Estimated by a model fitted to DFT

FeNi3 (100)/NbSi2 (10-11); surrogate r2SCAN+rVV10; separation work 4.85 J/m^2
Sc3InN (100)/Rb2HgO2 (001); surrogate r2SCAN+rVV10 (remark: this method failed a lab check: work of separation); separation work 0.4 J/m^2
IrO2 (110)/YbIn (111); surrogate r2SCAN+rVV10; separation work 3.34 J/m^2
Tc (10-10)/PtGe2 (110); surrogate r2SCAN+rVV10; separation work 3.1 J/m^2
Cmcm YSi(001) on P63/mmc YSF(0001); surrogate r2SCAN+rVV10 (remark: this method failed a lab check: work of separation); separation work 1.11 J/m^2
Rh2P (110)/Li2S (110); surrogate r2SCAN+rVV10 (remark: this method failed a lab check: work of separation); separation work 1.56 J/m^2
Ca (001)/α-cristobalite-type SiO2 (111) interface; surrogate r2SCAN+rVV10 (remark: this method failed a lab check: a work of adhesion's change between two substrates); ideal work of separation (W_sep) 1.46 J/m^2
SrAg5 (0001)/rhombohedral MoS2 (0001); surrogate r2SCAN+rVV10 (remark: this method failed a lab check: work of separation); separation work 0.91 J/m^2
CaS (100)/rhombohedral Al2O3 (0001); surrogate r2SCAN+rVV10; separation work 1.42 J/m^2
Mo (110)/ZrSe3 (001); surrogate r2SCAN+rVV10 (remark: this method failed a lab check: work of separation); separation work 2.16 J/m^2
TiN (100)/Sr2B2O5 (001); surrogate r2SCAN+rVV10 (remark: this method failed a lab check: work of separation); separation work 0.81 J/m^2
BaAu2O4 (100)/BaCO3 (001); surrogate r2SCAN+rVV10; separation work 0.73 J/m^2